ML-r2SCAN+rVV10 predicts that a stack of two ThS3 monolayers (remark: this method failed a lab check) has a separation work of 0.279 J m⁻².
ML-r2SCAN+rVV10 predicts that a stack of two YSe3 monolayers (remark: this method failed a lab check) has a separation work of 0.372 J m⁻².